Estimates, from a fitted model

For each compound: ML-estimated volume per atom V₀ [Å³]; ML-estimated formation energy [eV/atom]
VNiU | 15.89 -0.16
UK3S5C5N5O2 | 21.9 -0.62
Cs₃UGe₄ (#63) | 35.6 -0.34
Ca₂Np₉Tl₃Os₃P₅ | 22.0 -0.65
Ba₂U₃Ti₂H₁₀O₂₀ | 11.99 -2.4
Th₂Ti₄P₂S₂O₂₁ | 13.48 -2.9
Li₂Tl₇Pu₅ | 25.2 -0.35
K₆US₄O₁₈ | 16.02 -2.2
ThInAg₂ | 22.3 -0.31
URe₄Cl₅ | 21.5 -0.9
U₃Zn₂O₉F₁₆ | 15.34 -2.5
U6Cd7 (Pbam) | 24.2 -0.03
UAuGe₂ | 19.48 -0.42
U₃Ir₂Ge₇ | 18.74 -0.56
U₃Ni₂H₁₀Ru₂O₂₀ | 10.70 -1.8
U4H8GeCl2O2 | 13.30 -1.3